Estimated by a model fitted to DFT

Q: What does surrogate r²SCAN+rVV10 give for rhombohedral B(11-20) deposited on ferroelectric orthorhombic HfO2(110)?
A: The interface separation energy is 2.5 J/m2.

Task: estimate the surrogate r²SCAN+rVV10 result for α-SrBr2(110) deposited on rhombohedral KDyS2(0001).
Answer: interface separation energy 0.5 J/m2

Task: estimate the surrogate r²SCAN+rVV10 result for Pnma Pt3Ge2(101) on I-42d SiO2(100) (remark: this method failed a lab check: work of separation).
Answer: interface separation energy 1.6 J/m2

Q: What does surrogate r²SCAN+rVV10 give for K(110)/tugarinovite-type MoO2(−101) (remark: this method has passed no lab check, and failed one on pairs that react)?
A: The work of interfacial separation per unit area is 1.4 J/m2.